crystal & space group & method & largest atomic moment [μB] \\
\hline
CsGdSr$_{2}$(BF$_{4}$)$_{8}$ & C2/m & ML-r2SCAN+rVV10 & 6.8 \\